Machine-learning estimates, not calculations

With ML-HSE06, we obtain for a Ni–F defect pair (Ni_Ga–F_i) in wurtzite GaN (P6_3mc) a complex binding energy (> 0 is attractive) for Ni_Ga× + F_i× → (Ni_Ga–F_i)× of 1.11 eV.
With ML-HSE06, we obtain for a potassium atom occupying a zinc lattice site complexed with chromium in an interstitial position in zinc-blende ZnS (F$\bar{4}$3m) (remark: shallow levels aren't counted) an acceptor level (0/-) above Ev of 2.74 eV.
Calculations on Cd on B's site next to Hf on B's site in h-BN (P63/mmc) with ML-HSE06 (remark: shallow levels aren't counted) yield a double donor level (2+/+) below Ec of 5.46 eV.
With estimated HSE06, we obtain for Ag on Si's site next to Ga on Si's site in β-Si3N4 (P63/m) a complex binding energy (> 0 is attractive) for Fermi level in the middle of the gap of -0.89 eV.
Calculations on the N–vacancy pair moving on the Ni sublattice in fluorite-type NiSi2 (Fm-3m) with ML-estimated r²SCAN yield a migration barrier of 2.61 eV.
With ML-estimated HSE06, we obtain for an Y–N defect pair (Y_Al–N_i) in alpha-Al2O3 (R-3c) (remark: shallow levels aren't counted) a triple donor level (3+/2+) above Ev of 0.36 eV.
Calculations on a Cl–Li defect pair (Cl_i–Li_i) in diamond cubic Si with surrogate HSE06 yield a complex binding energy (> 0 is attractive) for neutral pair from neutral constituents of 0.68 eV.
Calculations on a Ba–H defect pair (Ba_Zr–H_i) in m-ZrO2 with estimated HSE06 yield a complex binding energy (> 0 is attractive) for Ba_Zr′′ + H_i′ → (Ba_Zr–H_i)′′′ of 0.13 eV.